Predictions of a model fitted to DFT for real and hypothetical materials (not first-principles results):

Compound; Space group; System; Theory; Work function [eV]
MgTa3Sb3MoRu8 (10-10); P3; -; ML-DFT (r2SCAN); 4.27
Sc2RuSnC (001); P4/mmm; -; ML-DFT (r2SCAN); 4.40
NiZnP (001); P4/nmm; -; ML-DFT (r2SCAN); 4.33
ZrFePd (110); Fm-3m; -; ML-DFT (r2SCAN); 3.99
NiRhSn4; P4/mmm; (110) surface; ML-DFT (r2SCAN); 4.48
Mn3AgRu2 (101); P4/mmm; -; ML-DFT (r2SCAN); 4.09
Hf2In2N (0001); P-3m1; -; ML-DFT (r2SCAN); 4.17
BaCa2MgAg4 (10-11); R-3m; -; ML-DFT (r2SCAN); 2.64